## C14H11ClN2O (P-1)
ML-r2SCAN+rVV10 results
effective mass of a hole (m*_h): 8.5 m_0

## Sr2CoRuO6 (P1)
ML-r2SCAN+U and HSE06 results
electronic dielectric constant: 6.42

## ZnPt2Ca2 (C2/c)
ML-r²SCAN results
ω_p: 3.32 eV

## amorphous Hf0.4Al0.29Y0.17Si0.14O1.31N0.31
ML-r2SCAN+rVV10 results
remark: a learned potential made the glass
formation energy: -3.10 eV atom⁻¹

## platinum(111)–molybdenum ditelluride monolayer interface
ML-r2SCAN+rVV10 results
unrelaxed work of adhesion: 1.41 J/m²

## Pmn2_1 Te2SO7(010)/P-4m2 InGaAs2(100) [zincblende (110)] junction
ML-r2SCAN+rVV10 results
remark: this method failed a lab check
ideal work of separation (W_sep): 0.16 J/m²

## Al3AgP2Po2(001) (P-4m2)
ML-r²SCAN results
E_vac − E_VBM: 4.50 eV

## SnPd4Nb (F-43m)
ML-r²SCAN results
ΔH_f: -0.27 eV atom⁻¹

## Sr2V3O8 (C2/m), (31-1) surface, from the bulk band edges
ML-r2SCAN+U results
E_vac − E_VBM: 4.75 eV

## amorphous Y52Si48 oxynitride with 23% N
ML-r²SCAN results
remark: a learned potential made the glass
formation energy: -2.93 eV atom⁻¹

## P6_3/mmc cobalt(0001)/I4_1md tantalum phosphide (001) junction
ML-r2SCAN+rVV10 results
remark: this method failed a lab check
ideal work of separation (W_sep): 4.92 J/m²

## zinc(0001)/rutile-structured magnesium fluoride (101) interface
ML-r2SCAN+rVV10 with HSE06 band edges results
Schottky barrier height for electrons: 2.88 eV